crystalline VWN$_2$/a-Al$_2$O$_3$ interface / ML-DFT (r2SCAN) (remark: a learned potential made the glass; this method failed a lab check) / Φ$_m$,eff: 3.79 eV